Learned estimates of DFT results for materials that may not exist:

Calculations on Co2FeCl8 in Fmm2 with ML-r2SCAN+U shifted to the HSE06 gap yield a real refractive index (589 nm) of 2.3.
Calculations on cubic KRa₂IO₆ in Fm3̄m with ML-r2SCAN shifted to the HSE06 gap yield a real refractive index (589 nm) of 1.9.
With ML-r2SCAN shifted to the HSE06 gap + SOC, we obtain for monoclinic LaBiZnO₄ in Pc a real refractive index (589 nm) of 2.3.
Calculations on Na2BaSi2O6 in P21 with ML-r2SCAN shifted to the HSE06 gap yield a real refractive index (589 nm) of 1.6.
Calculations on tetragonal Ba₅In₈Co₄Se₂₁ in I4/m with ML-r2SCAN+U shifted to the HSE06 gap yield a real refractive index (589 nm) of 2.8.
Calculations on monoclinic Ge₂O₃(TeO₄) in C2/m with ML-r2SCAN+rVV10 shifted to the HSE06 gap yield a real refractive index (589 nm) of 1.8.
Calculations on H25C25Br2Cl3O5 in P-3m1 with ML-r2SCAN+rVV10 shifted to the HSE06 gap yield a real refractive index (589 nm) of 1.8.
With ML-r2SCAN shifted to the HSE06 gap, we obtain for monoclinic Zn₂(SeO₄)(TeO₃) in P2₁ a real refractive index (589 nm) of 1.9.
With ML-r2SCAN+U shifted to the HSE06 gap, we obtain for rhombohedral ordered In₀.₅Al₀.₅GaO₃ in R3 a real refractive index (589 nm) of 1.9.
With ML-r2SCAN+rVV10 shifted to the HSE06 gap, we obtain for monoclinic BiCuCeSe₃ in P2₁/m a real refractive index (589 nm) of 4.0.
With ML-r2SCAN+rVV10 shifted to the HSE06 gap, we obtain for monoclinic K₂TlUSe₄ in P2/m a real refractive index (589 nm) of 2.6.
Calculations on monoclinic C₁₂K₁₈BaAg₈O₁₀ in C2 with ML-r2SCAN+rVV10 shifted to the HSE06 gap yield a real refractive index (589 nm) of 2.2.